Surrogate-model predictions

Calculations on the SmRh(100)/Pd₃Sn(100) interface with surrogate r2SCAN+rVV10 yield a work of separation of 3.85 J/m².
Calculations on P6/mmm ThIr5(0001) on P-31m SrSb2O6(11-20) with surrogate r2SCAN+rVV10 (remark: this method failed a lab check: work of separation) yield a work of separation of 3.08 J/m².
Calculations on the Ir(111)/Ag₂BaSnS₄(001) interface with surrogate r2SCAN+rVV10 (remark: this method failed a lab check: work of separation) yield a work of separation of 1.94 J/m².
With surrogate r2SCAN+rVV10, we obtain for the Sr₃SiO(100)/Ag₂BaSnS₄(001) interface a work of separation of 1.42 J/m².
Calculations on the Nb₅Te₄(110)/LuS(100) interface with surrogate r2SCAN+rVV10 yield a work of separation of 0.9 J/m².
With surrogate r2SCAN+rVV10, we obtain for I4/m Ti4O5(101) on P63/mmc Hf2S(0001) a work of separation of 3.29 J/m².
Calculations on P-6m2 MoP(10-11) on P-3m1 SrMg2Sb2(0001) with surrogate r2SCAN+rVV10 (remark: this method failed a lab check: work of separation) yield a work of separation of 1.92 J/m².
Calculations on the LaOF(100)/NaScO₂(101̄4) interface with surrogate r2SCAN+rVV10 yield a work of separation of 0.69 J/m².
Calculations on the Ti(101̄1)/NbIr₃(110) interface with surrogate r2SCAN+rVV10 yield a work of separation of 6.3 J/m².
Calculations on the cubic TaN(100)/Ni₃C(101̄4) interface with surrogate r2SCAN+rVV10 yield a work of separation of 3.55 J/m².
With surrogate r2SCAN+rVV10, we obtain for the LaRh(010)/cubic C(100) interface (remark: this method failed a lab check: work of separation) a work of separation of 3.49 J/m².
Calculations on the TiO(201̄)/GaSb(110) interface with surrogate r2SCAN+rVV10 (remark: this method failed a lab check: work of separation) yield a work of separation of 1.39 J/m².